Output of a DFT surrogate

ML-HSE06 + SOC run on MgS/GaP on GaAs(001) (remark: this method failed a lab check) finished: ΔE_v (MgS relative to GaP) = -2.15 eV
ML-HSE06 + SOC run on In0.0625Al0.3125Ga0.625N/ZnO heterojunction, coherently strained to (0001)-oriented ZnO (remark: this method failed a lab check) finished: ΔE_v (In0.0625Al0.3125Ga0.625N relative to ZnO) = -0.18 eV
ML-HSE06 + SOC run on Hg0.6875Zn0.3125S0.1875Se0.8125/InAs0.75Sb0.25 on GaSb(001) (remark: this method failed a lab check) finished: ΔE_v (Hg0.6875Zn0.3125S0.1875Se0.8125 relative to InAs0.75Sb0.25) = -0.52 eV
ML-HSE06 + SOC run on In0.5625Ga0.4375As/In0.25Al0.625Ga0.125As heterojunction, coherently strained to (110)-oriented AlAs0.625Sb0.375 (remark: this method failed a lab check) finished: ΔE_v (In0.5625Ga0.4375As relative to In0.25Al0.625Ga0.125As) = 0.32 eV
ML-HSE06 + SOC run on GaAs/In0.125Al0.3125Ga0.5625As0.8125P0.1875 on GaAs(001) (remark: this method failed a lab check) finished: ΔE_v (GaAs relative to In0.125Al0.3125Ga0.5625As0.8125P0.1875) = 0.22 eV
ML-HSE06 + SOC run on InAs0.75Sb0.25/In0.625Al0.375As0.75Sb0.25 heterojunction, coherently strained to (001)-oriented GaAs (remark: this method failed a lab check) finished: ΔE_v (InAs0.75Sb0.25 relative to In0.625Al0.375As0.75Sb0.25) = 0.28 eV
ML-HSE06 + SOC run on In0.25Ga0.75As0.375Sb0.625/In0.0625Al0.9375As heterojunction, coherently strained to (001)-oriented InAs0.9375Sb0.0625 (remark: this method failed a lab check) finished: ΔE_v (In0.25Ga0.75As0.375Sb0.625 relative to In0.0625Al0.9375As) = 0.64 eV
ML-HSE06 + SOC run on In0.25Al0.4375Ga0.3125N/Al0.625Ga0.375N heterojunction, coherently strained to (0001)-oriented In0.1875Ga0.8125N (remark: this method failed a lab check) finished: ΔE_v (In0.25Al0.4375Ga0.3125N relative to Al0.625Ga0.375N) = 0.14 eV
ML-HSE06 + SOC run on AlAs0.5Sb0.5/Al0.375Ga0.625Sb heterojunction, coherently strained to (110)-oriented GaSb (remark: this method failed a lab check) finished: ΔE_v (AlAs0.5Sb0.5 relative to Al0.375Ga0.625Sb) = -0.49 eV
ML-HSE06 + SOC run on In0.8125Ga0.1875As/Al0.0625Ga0.9375As0.75Sb0.25 heterojunction, coherently strained to (001)-oriented In0.875Al0.125As (remark: this method failed a lab check) finished: ΔE_v (In0.8125Ga0.1875As relative to Al0.0625Ga0.9375As0.75Sb0.25) = -0.35 eV
ML-HSE06 + SOC run on AlAs0.875P0.125/Al0.4375Ga0.5625As0.6875P0.3125 heterojunction, coherently strained to (110)-oriented GaAs (remark: this method failed a lab check) finished: ΔE_v (AlAs0.875P0.125 relative to Al0.4375Ga0.5625As0.6875P0.3125) = -0.28 eV
ML-HSE06 + SOC run on GaSb/In0.6875Al0.3125As0.125P0.875 heterojunction, coherently strained to (001)-oriented GaSb (remark: this method failed a lab check) finished: ΔE_v (GaSb relative to In0.6875Al0.3125As0.125P0.875) = 0.81 eV
ML-HSE06 + SOC run on In0.4375Ga0.5625P/In0.375Ga0.625As0.9375P0.0625 on InP(001) (remark: this method failed a lab check) finished: ΔE_v (In0.4375Ga0.5625P relative to In0.375Ga0.625As0.9375P0.0625) = -0.26 eV
ML-HSE06 + SOC run on In0.75Al0.125Ga0.125As/In0.3125Al0.1875Ga0.5As on GaSb(001) (remark: this method failed a lab check) finished: ΔE_v (In0.75Al0.125Ga0.125As relative to In0.3125Al0.1875Ga0.5As) = -0.13 eV
ML-HSE06 + SOC run on In0.125Ga0.875As0.625P0.375/GaP heterojunction, coherently strained to (001)-oriented GaAs (remark: this method failed a lab check) finished: ΔE_v (In0.125Ga0.875As0.625P0.375 relative to GaP) = 0.15 eV
ML-HSE06 + SOC run on In0.4375Ga0.5625As/In0.1875Al0.75Ga0.0625As0.5Sb0.5 heterojunction, coherently strained to (001)-oriented InP (remark: this method failed a lab check) finished: ΔE_v (In0.4375Ga0.5625As relative to In0.1875Al0.75Ga0.0625As0.5Sb0.5) = -0.11 eV
ML-HSE06 + SOC run on In0.375Al0.375Ga0.25As/Al0.125Ga0.875As0.9375P0.0625 on InP(001) (remark: this method failed a lab check) finished: ΔE_v (In0.375Al0.375Ga0.25As relative to Al0.125Ga0.875As0.9375P0.0625) = -0.26 eV
ML-HSE06 + SOC run on In0.0625Ga0.9375N/Al0.1875Ga0.8125N on GaN(10−10) (remark: this method failed a lab check) finished: ΔE_v (In0.0625Ga0.9375N relative to Al0.1875Ga0.8125N) = 0.16 eV
ML-HSE06 + SOC run on AlAs0.75P0.25/InP0.6875Sb0.3125 heterojunction, coherently strained to (110)-oriented InP (remark: this method failed a lab check) finished: ΔE_v (AlAs0.75P0.25 relative to InP0.6875Sb0.3125) = -0.78 eV
ML-HSE06 + SOC run on AlSb/In0.25Al0.75As0.25Sb0.75 on In0.5625Al0.4375Sb(001) (remark: this method failed a lab check) finished: ΔE_v (AlSb relative to In0.25Al0.75As0.25Sb0.75) = -0.05 eV
ML-HSE06 + SOC run on Al0.875Ga0.125Sb/InP0.5Sb0.5 heterojunction, coherently strained to (110)-oriented InP0.5Sb0.5 (remark: this method failed a lab check) finished: ΔE_v (Al0.875Ga0.125Sb relative to InP0.5Sb0.5) = 0.02 eV
ML-HSE06 + SOC run on InAs0.875Sb0.125/Al0.1875Ga0.8125Sb heterojunction, coherently strained to (001)-oriented InP (remark: this method failed a lab check) finished: ΔE_v (InAs0.875Sb0.125 relative to Al0.1875Ga0.8125Sb) = -0.43 eV
ML-HSE06 + SOC run on Al0.8125Ga0.1875As0.9375P0.0625/Al0.75Ga0.25As heterojunction, coherently strained to (001)-oriented GaAs (remark: this method failed a lab check) finished: ΔE_v (Al0.8125Ga0.1875As0.9375P0.0625 relative to Al0.75Ga0.25As) = -0.07 eV
ML-HSE06 + SOC run on In0.25Al0.75P/In0.0625Al0.9375As0.625Sb0.375 heterojunction, coherently strained to (001)-oriented GaAs (remark: this method failed a lab check) finished: ΔE_v (In0.25Al0.75P relative to In0.0625Al0.9375As0.625Sb0.375) = -1.05 eV
ML-HSE06 + SOC run on Al0.1875Ga0.8125As0.75Sb0.25/AlAs heterojunction, coherently strained to (001)-oriented GaAs (remark: this method failed a lab check) finished: ΔE_v (Al0.1875Ga0.8125As0.75Sb0.25 relative to AlAs) = 0.90 eV
ML-HSE06 + SOC run on In0.9375Ga0.0625As0.9375Sb0.0625/Hg0.3125Zn0.0625Cd0.625S heterojunction, coherently strained to (001)-oriented InP (remark: this method failed a lab check) finished: ΔE_v (In0.9375Ga0.0625As0.9375Sb0.0625 relative to Hg0.3125Zn0.0625Cd0.625S) = 1.23 eV
ML-HSE06 + SOC run on MgS/Hg0.3125Zn0.125Cd0.375Mg0.1875Se heterojunction, coherently strained to (001)-oriented GaAs0.375P0.625 (remark: this method failed a lab check) finished: ΔE_v (MgS relative to Hg0.3125Zn0.125Cd0.375Mg0.1875Se) = -1.78 eV
ML-HSE06 + SOC run on In0.625Ga0.375As/Al0.625Ga0.375As0.4375Sb0.5625 heterojunction, coherently strained to (001)-oriented AlAs0.8125Sb0.1875 (remark: this method failed a lab check) finished: ΔE_v (In0.625Ga0.375As relative to Al0.625Ga0.375As0.4375Sb0.5625) = -0.21 eV
ML-HSE06 + SOC run on ZnSe/MgSe heterojunction, coherently strained to (001)-oriented InP (remark: this method failed a lab check) finished: ΔE_v (ZnSe relative to MgSe) = 1.01 eV
ML-HSE06 + SOC run on In0.125Ga0.875As0.8125Sb0.1875/In0.1875Ga0.8125As0.8125P0.1875 heterojunction, coherently strained to (001)-oriented GaAs (remark: this method failed a lab check) finished: ΔE_v (In0.125Ga0.875As0.8125Sb0.1875 relative to In0.1875Ga0.8125As0.8125P0.1875) = 0.38 eV
ML-HSE06 + SOC run on In0.5Ga0.5As0.875Sb0.125/AlAs heterojunction, coherently strained to (001)-oriented GaSb (remark: this method failed a lab check) finished: ΔE_v (In0.5Ga0.5As0.875Sb0.125 relative to AlAs) = 0.43 eV
ML-HSE06 + SOC run on In0.875Al0.125As0.125P0.875/Zn0.1875Mg0.8125S0.625Te0.375 on Ge(001) (remark: this method failed a lab check) finished: ΔE_v (In0.875Al0.125As0.125P0.875 relative to Zn0.1875Mg0.8125S0.625Te0.375) = 0.34 eV